# Properties predicted by machine learning for real and hypothetical materials (not calculations)

[ML-DFT-r2SCAN] amorphous B69Al16Ba15 oxide (remark: a learned potential made the glass): total dielectric constant (electronic + ionic) = 6.31
[ML-DFT-r2SCAN] melt-quenched amorphous Si0.72N0.28 (density 2.382 g/cm³) (remark: a learned potential made the glass): total dielectric constant (electronic + ionic) = 13.9